Values estimated by a neural network for real and hypothetical materials (not simulated directly):

BaO(110) covered by Cu(111); ML-r2SCAN+rVV10 with HSE06 band edges; Schottky barrier Φn: 1.0 eV
PbO(001) covered by Tl(0001); ML-r2SCAN+rVV10 with HSE06 band edges; Schottky barrier Φn: 0.6 eV